According to ML-r2SCAN+rVV10, the (010) surface of LiBe2BS4 (Pmn21) has an ionization potential of 6.40 eV.
According to ML-r2SCAN+D3, amorphous silicon-tellurium-selenium (30 at.% Si, 24 at.% Te and 46 at.% Se) (remark: a learned potential made the glass) has a formation energy of -0.24 eV/atom.
At the ML-r²SCAN level, cubic BaMg(TeO3)2 (Pa-3) (at 300 K) shows an isotopically pure lattice thermal conductivity of 1.28 W/(m K).
According to an ML model of the study of adsorption in HSE06+D4 (starting from r2SCAN's structures), the (112) surface of W3Si2 (I41/amd) has an adsorption energy of H by HSE06+D4 of -1.05 eV.
According to ML-r²SCAN, Ta3Sc in contact with a-Al2O3 (remark: a learned potential made the glass) has a unrelaxed work of separation of 3.73 J/m².
According to ML-r2SCAN+rVV10, the (011) surface of HfSn2 (Fddd) has a work function of 4.28 eV.
According to ML-r2SCAN+rVV10 with HSE06 band edges, ML h-BN/NbC(100) (remark: this method failed a lab check) has an electron barrier of 2.13 eV.
At the ML-r2SCAN+rVV10 level, P4/nmm HfSiS(001) on F-43m TaRuSb(100) (remark: this method failed a lab check) shows a work of separation of 1.32 J/m².
According to ML-r²SCAN, rhombohedral KMgAsO4 (R-3m) has an electronic permittivity of 2.70.
At the ML-r2SCAN+rVV10 with HSE06 band edges level, ML PbI2/ZrSiSe (remark: this method failed a lab check) shows an electron barrier of 0.70 eV.
According to ML-r²SCAN, H solute in Ni at 650 K has a free energy of segregation to grain boundaries of -0.28 eV.
According to ML-r²SCAN, a (131)-oriented surface of orthorhombic Cs2CuOs3 (Cmmm) has a work function of 2.24 eV.
At the ML-r2SCAN+rVV10 level, Re(0001)/MoB(112) (remark: this method failed a lab check) shows a work of separation of 5.05 J/m².
At the ML-r2SCAN+rVV10 level, In(101)/LiTaO3(10−10) (remark: this method failed a lab check) shows a work of separation of 0.46 J/m².
According to ML-r2SCAN+rVV10, amorphous Ga56Zn30In14 oxide (remark: a learned potential made the glass) has a formation energy of -1.85 eV/atom.
According to ML-r²SCAN, NbP (Cmcm) has a plasma frequency of 3.74 eV.